Estimated by a model fitted to DFT

{"formula": "alpha-quartz SiO2", "sg": "P3221", "case": "nearest-neighbour pair of a single Zr atom replacing Si and the C interstitial", "xc": "ML-predicted HSE06", "stabilization energy of the pair in Zr_Si(0) + C_i(-2) → Zr_Si–C_i(-2) [eV]": 1.37}
{"formula": "4H-SiC", "sg": "P63mc", "case": "F occupying one C site immediately neighbouring one Bi atom in place of a host C atom", "xc": "surrogate HSE06", "remark": "shallow levels aren't counted", "0/-1 transition level relative to the CBM (downward) [eV]": 0.26}
{"formula": "β-Ga2O3", "sg": "C2/m", "case": "potassium interstitial beside nitrogen in place of one oxygen atom", "xc": "estimated HSE06", "remark": "shallow levels aren't counted", "transition level for +2/+1 relative to the VBM [eV]": 1.4}
{"formula": "α-Al2O3", "case": "one Zn atom in place of a host Al atom as a nearest neighbour of Ca substituting for Al", "xc": "estimated HSE06", "remark": "shallow levels aren't counted", "energy of the +1/0 transition below the conduction band bottom [eV]": 7.44}
{"formula": "wurtzite AlN", "case": "Na_Al-O_N complex", "xc": "surrogate HSE06", "binding energy (positive if they attract) (Fermi level at mid-gap) [eV]": 2.22}
{"formula": "HfO2", "sg": "Pca21", "case": "Re substituting for Hf and N on the O sublattice on neighbouring sites", "xc": "ML-HSE06", "remark": "shallow levels aren't counted", "ε(-2/-3) above the valence band maximum [eV]": 5.21}
{"formula": "HfSiO4", "case": "Ti interstitial in the +1 charge state, zircon-type", "xc": "ML-estimated HSE06", "long-range migration barrier [eV]": 0.68}
{"formula": "wurtzite GaN", "case": "N interstitial next to C substituting for N", "xc": "estimated HSE06", "association energy for C_N(+1) + N_i(+2) → C_N–N_i(+3) [eV]": 3.26}
{"formula": "In2O3", "sg": "Ia-3", "case": "Ni migration by the interstitial mechanism, bixbyite, charge +4", "xc": "estimated HSE06", "migration barrier [eV]": 1.47}
{"formula": "BN", "sg": "F-43m", "case": "nearest-neighbour configuration of the K_i defect and the Y-on-B substitution", "xc": "estimated HSE06", "binding energy for all-neutral constituents [eV]": 0.55}
{"formula": "quartz-type GeO2", "case": "Mg on Ge's site next to Ni on Ge's site", "xc": "ML-predicted HSE06", "binding energy associated with Mg_Ge(-1) + Ni_Ge(-1) → Mg_Ge–Ni_Ge(-2) [eV]": 0.8}
{"formula": "zinc-blende SiGe", "sg": "F-43m", "case": "one In atom in place of a host Ge atom immediately neighbouring the F_Si substitutional defect, an ordered alloy", "xc": "ML-HSE06", "remark": "shallow levels aren't counted", "transition level above valence band (-1/-2) [eV]": 1.06}
{"formula": "ZrO2", "sg": "P42/nmc", "case": "Cd in interstitial configuration in charge state +2, tetragonal", "xc": "ML-predicted r2SCAN", "diffusion barrier [eV]": 1.76}
{"formula": "silicon", "case": "complex of a Sc_Si substitution and a vacant Si site", "xc": "surrogate HSE06", "remark": "shallow levels aren't counted", "location of ε(+1/0) above the valence band edge [eV]": 0.17}